Surrogate-model predictions

Task: estimate the estimated r²SCAN+rVV10 result for tetragonal Ir$_{3}$Si (110) with an orthorhombic WP$_{2}$ (021) overlayer.
Answer: work of separation (WoS) 4.3 J m-2

Task: estimate the estimated r²SCAN+rVV10 result for PuBr3-type DyCl$_{3}$ (001) with a body-centered cubic Ta (110) overlayer (remark: this method failed a lab check: work of separation).
Answer: work of separation (WoS) 1.2 J m-2

Task: estimate the estimated r²SCAN+rVV10 result for Pmn21 Ag3PSe4(010) on P-3m1 SnSe2(0001).
Answer: work of separation (WoS) 0.3 J m-2

Task: estimate the estimated r²SCAN+rVV10 result for cubic Cu$_{3}$Au (111) with a hexagonal Mg (0001) overlayer.
Answer: work of separation (WoS) 2.3 J m-2

Q: What does estimated r²SCAN+rVV10 give for monoclinic TiS$_{3}$ (001) with a rhombohedral PtTe (0001) overlayer (remark: this method failed a lab check: work of separation)?
A: The work of separation (WoS) is 0.4 J m-2.

Task: estimate the estimated r²SCAN+rVV10 result for tetragonal BiOF (001) with a t-HfO$_{2}$ (001) overlayer.
Answer: work of separation (WoS) 1.3 J m-2

Task: estimate the estimated r²SCAN+rVV10 result for orthorhombic TiGe$_{2}$ (001) with a fcc Cu (111) overlayer.
Answer: work of separation (WoS) 2.9 J m-2

Q: What does estimated r²SCAN+rVV10 give for the interface between Ru (0001) and CaWO$_{4}$ (001) (remark: this method failed a lab check: a work of adhesion's change between two substrates)?
A: The interfacial cleavage energy is 0.9 J m-2.

Task: estimate the estimated r²SCAN+rVV10 result for orthorhombic TcP$_{3}$ (100) with a cubic HfB$_{12}$ (111) overlayer (remark: this method failed a lab check: work of separation).
Answer: work of separation (WoS) 3 J m-2

Q: What does estimated r²SCAN+rVV10 give for TiSi$_{2}$ (111) [Fddd] with a hexagonal Co (10$\bar{1}$0) overlayer?
A: The work of separation (WoS) is 3.4 J m-2.

Task: estimate the estimated r²SCAN+rVV10 result for hexagonal MnTe (10$\bar{1}$0) with a trigonal Nd$_{2}$O$_{2}$Se (0001) overlayer.
Answer: work of separation (WoS) 0.6 J m-2

Q: What does estimated r²SCAN+rVV10 give for D019 Ti$_{3}$Al (0001) with a hexagonal WC (10$\bar{1}$0) overlayer?
A: The work of separation (WoS) is 5.5 J m-2.

Task: estimate the estimated r²SCAN+rVV10 result for orthorhombic PrScO$_{3}$ (100) with an orthorhombic BiInO$_{3}$ (100) overlayer.
Answer: work of separation (WoS) 2.5 J m-2

Q: What does estimated r²SCAN+rVV10 give for M-GdNbO$_{4}$ (010) with a trigonal Sb$_{2}$Te (0001) overlayer (remark: this method failed a lab check: work of separation)?
A: The work of separation (WoS) is 0.2 J m-2.

Task: estimate the estimated r²SCAN+rVV10 result for orthorhombic WTe$_{2}$ (001) with a hexagonal V$_{2}$AlC (0001) overlayer.
Answer: work of separation (WoS) 1.9 J m-2

Q: What does estimated r²SCAN+rVV10 give for cubic Laves phase PrMg$_{2}$ (110) with a γ-Ni (100) overlayer?
A: The work of separation (WoS) is 3.4 J m-2.

Task: estimate the estimated r²SCAN+rVV10 result for the I41/amd WB(001)/Fm-3m Cs2PtCl6(100) interface (remark: this method failed a lab check: work of separation).
Answer: work of separation (WoS) 0.2 J m-2

Task: estimate the estimated r²SCAN+rVV10 result for monoclinic Ga$_{2}$Se$_{3}$ (010) with a cubic PtSn$_{2}$ (111) overlayer (remark: this method failed a lab check: work of separation).
Answer: work of separation (WoS) 0.6 J m-2

Q: What does estimated r²SCAN+rVV10 give for La(001) on VSi-ended V3Si(001) (A15 structure) (remark: this method has passed no lab check, and failed one on pairs that react)?
A: The interfacial cleavage energy is 2.9 J m-2.

Task: estimate the estimated r²SCAN+rVV10 result for tetragonal BAsO$_{4}$ (100) with a tetragonal Ta$_{4}$N$_{5}$ (001) overlayer (remark: this method failed a lab check: work of separation).
Answer: work of separation (WoS) 1.1 J m-2

Task: estimate the estimated r²SCAN+rVV10 result for hexagonal Ba$_{4}$Ta$_{2}$O$_{9}$ (0001) with an A15 Cr$_{3}$Si (111) overlayer (remark: this method failed a lab check: work of separation).
Answer: work of separation (WoS) 1 J m-2

Task: estimate the estimated r²SCAN+rVV10 result for hexagonal LaGa$_{2}$ (0001) with a monoclinic Cu$_{6}$Sn$_{5}$ (001) overlayer.
Answer: work of separation (WoS) 2.3 J m-2

Q: What does estimated r²SCAN+rVV10 give for TiAl3-type NbGa$_{3}$ (101) with a cubic ZrRh$_{3}$ (111) overlayer?
A: The work of separation (WoS) is 4.1 J m-2.

Q: What does estimated r²SCAN+rVV10 give for hexagonal Zr (10$\bar{1}$1) with a trigonal IrGe$_{4}$ (10$\bar{1}$1) overlayer?
A: The work of separation (WoS) is 3.7 J m-2.

Task: estimate the estimated r²SCAN+rVV10 result for cubic Y$_{2}$Ti$_{2}$O$_{7}$ (110) with a cubic LaMg (110) overlayer (remark: this method failed a lab check: work of separation).
Answer: work of separation (WoS) 1.5 J m-2

Q: What does estimated r²SCAN+rVV10 give for I4/mcm Hf2Si(001) on I41md NbAs(101)?
A: The work of separation (WoS) is 3.8 J m-2.

Q: What does estimated r²SCAN+rVV10 give for the interface between Cu$_{3}$Au (111) and diamond-type C (001) (remark: this method failed its lab check)?
A: The interfacial cleavage energy is 2.3 J m-2.

Q: What does estimated r²SCAN+rVV10 give for cubic SrMg (100) with a tetragonal SrGa$_{4}$ (101) overlayer?
A: The work of separation (WoS) is 1.9 J m-2.

Task: estimate the estimated r²SCAN+rVV10 result for monoclinic HgCdO$_{2}$ (100) with a monoclinic ZrO$_{2}$ (11$\bar{1}$) overlayer.
Answer: work of separation (WoS) 1.4 J m-2

Task: estimate the estimated r²SCAN+rVV10 result for P63/mmc AuSn(0001) on P4/mmm PdHg(101).
Answer: work of separation (WoS) 1.8 J m-2

Q: What does estimated r²SCAN+rVV10 give for Pbcn FeAl3Si2(001) on Fm-3m PbS(100) (remark: this method failed a lab check: work of separation)?
A: The work of separation (WoS) is 1.4 J m-2.

Task: estimate the estimated r²SCAN+rVV10 result for t-ZrO$_{2}$ (100) with a face-centered cubic Rh (100) overlayer (remark: this method failed a lab check: work of separation).
Answer: work of separation (WoS) 1.8 J m-2